Predictions of a model fitted to DFT for real and hypothetical materials (not first-principles results).

With ML-r2SCAN with HSE06 band edges, we obtain for K on Ba's site in Ba3(AsO4)2 (R-3m) (in the growth that favours it most) (remark: further charges may be stable) a formation energy in the 0 charge state with the Fermi level at the valence band maximum of 1.14 eV.

Calculations on C7H6ClNO5 (P2_1) with ML-r2SCAN+rVV10 shifted to the HSE06 gap yield a predicted absorption onset relative to the band gap of 0.051 eV.

Calculations on SrSn2O3 (Pnma) (at 300 K) with ML-r2SCAN+rVV10 yield a lattice thermal conductivity along the c axis of 3.24 W/mK.

With ML-r2SCAN, we obtain for Y2Pd3Al5 (Ibam) an imaginary part of the interband dielectric function at 1.25 eV of 26.0.